* amorphous Hf47Al32Zr17Y4 oxynitride with 46% N: ML-r2SCAN+rVV10 (remark: a learned potential made the glass) formation energy -2.61 eV/atom
* glassy Se-Sb-S-Zr (42 at.% Sb, 8 at.% S and 7 at.% Zr, balance Se): ML-r2SCAN+rVV10 (remark: a learned potential made the glass) formation energy -0.29 eV/atom